Values estimated by a neural network for real and hypothetical materials (not first-principles results)

We ran ML-r²SCANh on MgBeGe₂As₄ [P3m1] (remark: without LO-TO splitting) and found that its ω_max(Γ) is 498 cm^-1.
We ran ML-r2SCAN on Ti₂TaMo [Immm] and found that its plasma frequency ωp is 4.79 eV.
When iridium at the iron position in Bi₂Fe₄O₉ [P3̄c1] is calculated with ML-r²SCAN with HSE06 band edges (remark: further charges may be stable), the E(0/+) - E_VBM is 1.32 eV.
We ran ML-r2SCAN on RbAg(OH)4 [C2/m] and found that its bulk modulus B0 is 28.2 GPa.
When NbB₄ [P3̄m1] is calculated with ML-r²SCAN+rVV10, the E_f is -0.37 eV/atom.
When melt-quenched amorphous Sr₂₂.₆Si₂₁.₇O₃₅.₁N₂₀.₆ is calculated with ML-r2SCAN (remark: a learned potential made the glass), the total dielectric constant (electronic + ionic) is 11.4.
We ran ML-r²SCAN+rVV10 on K(110) in contact with rock salt-type SrO(110) (remark: this method failed a lab check) and found that its work of separation is 0.68 J m-2.
We ran ML-r²SCAN+rVV10 on melt-quenched amorphous (Ge₀.₈₄Hf₀.₁₆)O₂ (remark: a learned potential made the glass) and found that its formation energy E_f is -2.01 eV/atom.
When the Fe(100)–monolayer MoSe₂ interface is calculated with ML-r²SCAN+rVV10, the work of separation without relaxation is 1.16 J m-2.
We ran ML-HSE06+SOC on Cd0.3125Mg0.6875S0.9375Se0.0625/Hg0.125Zn0.875Se on Ge(110) (remark: this method failed a lab check) and found that its conduction band discontinuity ΔEc (positive if higher in Hg₀.₁₂₅Zn₀.₈₇₅Se) is -0.38 eV.
We ran ML-r²SCAN+rVV10 on Ti(0001) in contact with Ta-terminated 211 MAX-type Ta₂AlC(0001) (remark: this method failed a lab check) and found that its work of separation is 4.88 J m-2.
We ran ML-HSE06+SOC on the interface of In₀.₄₃₇₅Ga₀.₅₆₂₅As₀.₂₅P₀.₇₅ with In₀.₅Al₀.₅As grown on In₀.₂₅Ga₀.₇₅As(001) (remark: this method failed a lab check) and found that its valence band discontinuity ΔEv (positive if higher in In₀.₄₃₇₅Ga₀.₅₆₂₅As₀.₂₅P₀.₇₅) is -0.08 eV.
We ran ML-r2SCAN on Ni₈Si₂O [C2/m] and found that its plasma frequency ωp is 3.37 eV.
We ran ML-r²SCAN+rVV10 on Ba(110) on Ti-ended Ti2SnC(0001) (211 MAX structure) (remark: this method failed a lab check) and found that its work of separation is 1.86 J m-2.
We ran ML-HSE06+D3 on K6Ba3TlGaTe8 [P21] and found that its predicted band gap is 2.20 eV.
When Cr₂AgTe₆Pd [R3̄] is calculated with ML-r2SCAN, the plasma frequency ωp is 2.43 eV.
When Sc₂Mn₄Al₃C₃ [C2/c] is calculated with ML-r2SCAN, the bulk modulus B0 is 124 GPa.
We ran ML-HSE06 on Ba₂La(CS₃)₃F (001) [P2₁/m] (from the bulk band edges) and found that its VBM depth below vacuum is 6.31 eV.
We ran ML-r²SCAN+rVV10 on amorphous Ti47Al39Sc14 oxide (remark: a learned potential made the glass) and found that its formation energy E_f is -3.34 eV/atom.
When amorphous Ga40Ta36Hf13Bi11 oxide is calculated with ML-r²SCAN+rVV10 (remark: a learned potential made the glass), the mass density (ρ) is 7.16 g/cm3.
We ran ML-r²SCAN+rVV10 on ordered SrTe₀.₅Se₂.₅ (132) [Cmm2] (from the bulk band edges) and found that its VBM depth below vacuum is 4.95 eV.
When Se₈O (112) [C2] is calculated with ML-r²SCAN+rVV10, the γ_surf is 0.23 J m-2.
We ran ML-r²SCAN with HSE06 band edges on Li on Ge's site in Cu3GeNb3O11 [R-3c] (in the growth that favours it most) (remark: further charges may be stable) and found that its formation energy for EF in the middle of the band gap is 0.24 eV.
We ran ML-r²SCAN+rVV10 on the Al(100)–monolayer ZrS₃ interface and found that its work of separation without relaxation is 0.70 J m-2.